LaGaO3 (space group Imma)
functional: ML-HSE
refraction index: 2.09

Sn3Te2S10 (space group C2/m)
functional: ML-r²SCAN+rVV10
speed of sound (longitudinal): 3.66 km/s